Estimates, from a fitted model

# ML-estimated volume per atom [Å^3]
NaEuSnO4: 13.52
Mn4CoH8C2S2N2: 11.14
Yb2GaSn2: 24.9
K2Ge2S7Cu2: 23.6
Ba4GdB3O10: 15.16
CdHRbO: 19.13
monoclinic KNiB4O6F3 (P2_1/c): 11.02
Zr0.3Hf0.7Se: 19.43